Rough figures, taken from calculations and perturbed at random

We ran approximate hybrid DFT (HSE06) on Ta on Hf's site in HfZrO4 in Pc (an ordered alloy) (remark: some electrons of Ta_Hf(-3) may be the host's own; some electrons of Ta_Hf(-4) may be the host's own) and found that its E(3-/4-) - E_VBM is 5.49 eV.
When B_Be in bromellite (beryllium monoxide) is calculated with approximate hybrid DFT (HSE06) (remark: B_Be(-4) can rearrange into a lower defect; B_Be(-4) may not be converged), the E(3-/4-) - E_VBM is 8.53 eV.
We ran approximate hybrid DFT (HSE06) on Si_La–Y_La in hexagonal lanthanum sesquioxide (remark: Si_La–Y_La(-1) has rearranged away from the named sites; the host may rearrange around Si_La–Y_La(-1)) and found that its E(1+/1-) - E_VBM is 4.57 eV.
When O_C–P_C in C (carbon) in Fd-3m is calculated with approximate hybrid DFT (HSE06), the E(0/1-) - E_VBM is 2.4 eV.
When Li_Zn–V_Zn in wurtzite zinc monoxide is calculated with approximate hybrid DFT (HSE06), the E(1-/2-) - E_VBM is 0.61 eV.
When S_As–V_Ga in CuAu-I ordered In₀.₅Ga₀.₅As in P-4m2 (an ordered alloy) is calculated with approximate hybrid DFT (HSE06) (remark: S_As–v_Ga(0) may not be converged), the E(0/1-) - E_VBM is -0.15 eV.
When F_O–V_O in α-quartz germanium(IV) oxide is calculated with approximate hybrid DFT (HSE06), the E(1+/1-) - E_VBM is 4.15 eV.
We ran approximate hybrid DFT (HSE06) on N_As–V_Ga in zinc-blende gallium monoarsenide and found that its E(1-/2-) - E_VBM is 0 eV.